Properties predicted by machine learning for real and hypothetical materials (not simulated directly)

Q: What does ML-r2SCAN+rVV10 give for TiAl(101) on CaWO4(001) (scheelite structure) (remark: this method failed a lab check)?
A: The ideal work of separation (W_sep) is 1.4 J/m².

Q: What does ML-r2SCAN+rVV10 give for Ti(0001) deposited on Ti-terminated TiB2(0001) (aluminium diboride type) (remark: this method failed a lab check)?
A: The ideal work of separation (W_sep) is 4.7 J/m².

Task: estimate the ML-r2SCAN+rVV10 result for Ta(110) deposited on Mo2N(100) (anti-anatase type) (remark: this method failed a lab check).
Answer: ideal work of separation (W_sep) 4.6 J/m²

Task: estimate the ML-r2SCAN+rVV10 result for CoAl(110) deposited on NbN(110) (rock salt type) (remark: this method failed a lab check).
Answer: ideal work of separation (W_sep) 3.4 J/m²

Task: estimate the ML-r2SCAN+rVV10 result for Bi(0001) deposited on CaMoO4(001) (scheelite type) (remark: this method failed a lab check).
Answer: ideal work of separation (W_sep) 0.3 J/m²

Task: estimate the ML-r2SCAN+rVV10 result for Pd(001) deposited on V-terminated V3Si(001) (A15 type) (remark: this method failed a lab check).
Answer: ideal work of separation (W_sep) 5.0 J/m²

Task: estimate the ML-r2SCAN+rVV10 result for Cd(0001) deposited on MgF2(101) (rutile type) (remark: this method failed a lab check).
Answer: ideal work of separation (W_sep) 0.4 J/m²

Q: What does ML-r2SCAN+rVV10 give for Be(0001) on LaScO3(100) (orthorhombic perovskite structure) (remark: this method failed a lab check)?
A: The ideal work of separation (W_sep) is 1.4 J/m².

Task: estimate the ML-r2SCAN+rVV10 result for K(110) deposited on LaOBr(001) (matlockite type) (remark: this method failed a lab check).
Answer: ideal work of separation (W_sep) 0.2 J/m²

Q: What does ML-r2SCAN+rVV10 give for Rh(001) deposited on Mo2C(101) (ζ-Fe2N type) (remark: this method failed a lab check)?
A: The ideal work of separation (W_sep) is 4.8 J/m².

Task: estimate the ML-r2SCAN+rVV10 result for Cd(0001) deposited on NaF(001) (rock salt type) (remark: this method failed a lab check).
Answer: ideal work of separation (W_sep) 0.3 J/m²

Task: estimate the ML-r2SCAN+rVV10 result for Rh(111) deposited on HfSi(210) (FeB type) (remark: this method failed a lab check).
Answer: ideal work of separation (W_sep) 4.8 J/m²

Task: estimate the ML-r2SCAN+rVV10 result for Cu(111) on TiSi(210) (FeB structure) (remark: this method failed a lab check).
Answer: ideal work of separation (W_sep) 3.0 J/m²

Q: What does ML-r2SCAN+rVV10 give for Ga(010) deposited on TiO2-terminated SrTiO3(001) (cubic perovskite type) (remark: this method failed a lab check)?
A: The ideal work of separation (W_sep) is 0.9 J/m².

Task: estimate the ML-r2SCAN+rVV10 result for Ni(111) deposited on KBr(110) (rock salt type) (remark: this method failed a lab check).
Answer: ideal work of separation (W_sep) 0.6 J/m²

Task: estimate the ML-r2SCAN+rVV10 result for Ta(110) deposited on YOF(0001) (rhombohedral oxyfluoride type) (remark: this method failed a lab check).
Answer: ideal work of separation (W_sep) 0.6 J/m²

Q: What does ML-r2SCAN+rVV10 give for Cr(110) deposited on Pd2Si(10−11) (Fe2P type) (remark: this method failed a lab check)?
A: The ideal work of separation (W_sep) is 3.3 J/m².

Q: What does ML-r2SCAN+rVV10 give for Ti(0001) on V2C(110) (ζ-Fe2N structure) (remark: this method failed a lab check)?
A: The ideal work of separation (W_sep) is 4.9 J/m².

Q: What does ML-r2SCAN+rVV10 give for TiN(001) deposited on Li3PO4(010) (lithiophosphate type) (remark: this method failed a lab check)?
A: The ideal work of separation (W_sep) is 0.6 J/m².

Q: What does ML-r2SCAN+rVV10 give for Cr(110) deposited on MoB(110) (α-MoB type) (remark: this method failed a lab check)?
A: The ideal work of separation (W_sep) is 4.2 J/m².

Task: estimate the ML-r2SCAN+rVV10 result for Ag(111) deposited on BaO(001) (rock salt type) (remark: this method failed a lab check).
Answer: ideal work of separation (W_sep) 0.6 J/m²

Q: What does ML-r2SCAN+rVV10 give for Sc(0001) deposited on BaSO4(001) (baryte type) (remark: this method failed a lab check)?
A: The ideal work of separation (W_sep) is 0.9 J/m².

Q: What does ML-r2SCAN+rVV10 give for Fe(110) deposited on WB(110) (α-MoB type) (remark: this method failed a lab check)?
A: The ideal work of separation (W_sep) is 4.4 J/m².

Q: What does ML-r2SCAN+rVV10 give for Mo(110) on NaF(110) (rock salt structure) (remark: this method failed a lab check)?
A: The ideal work of separation (W_sep) is 0.7 J/m².

Q: What does ML-r2SCAN+rVV10 give for Pt3Sn(111) deposited on Ti-terminated Ti2SC(0001) (211 MAX type) (remark: this method failed a lab check)?
A: The ideal work of separation (W_sep) is 4.9 J/m².

Task: estimate the ML-r2SCAN+rVV10 result for CuAu(101) deposited on ZrO2-terminated BaZrO3(001) (cubic perovskite type) (remark: this method failed a lab check).
Answer: ideal work of separation (W_sep) 1.0 J/m²

Q: What does ML-r2SCAN+rVV10 give for K(110) on OsB2(110) (ruthenium diboride structure) (remark: this method failed a lab check)?
A: The ideal work of separation (W_sep) is 1.5 J/m².

Task: estimate the ML-r2SCAN+rVV10 result for NiAl(110) on TiSi2(001) (C49 structure) (remark: this method failed a lab check).
Answer: ideal work of separation (W_sep) 2.9 J/m²

Task: estimate the ML-r2SCAN+rVV10 result for TiN(001) on HfGeO4(001) (scheelite structure) (remark: this method failed a lab check).
Answer: ideal work of separation (W_sep) 1.2 J/m²

Task: estimate the ML-r2SCAN+rVV10 result for Cd(0001) deposited on SrMoO3(110) (cubic perovskite type) (remark: this method failed a lab check).
Answer: ideal work of separation (W_sep) 0.8 J/m²

Task: estimate the ML-r2SCAN+rVV10 result for NiAl(110) deposited on O-terminated PtCoO2(0001) (delafossite type) (remark: this method failed a lab check).
Answer: ideal work of separation (W_sep) 3.3 J/m²

Q: What does ML-r2SCAN+rVV10 give for Ni(001) deposited on C(111) (diamond structure) (remark: this method failed a lab check)?
A: The ideal work of separation (W_sep) is 2.5 J/m².